Estimates from a network trained on simulations for real and hypothetical materials (not calculations):

ML-r2SCAN run on RhTi2S4 (rhodium titanium sulfide) (C2/m) finished: maximum plasma frequency = 3.27 eV
ML-r2SCAN run on BaCu2Te3 (barium copper telluride) (P21/m) finished: maximum plasma frequency = 5.38 eV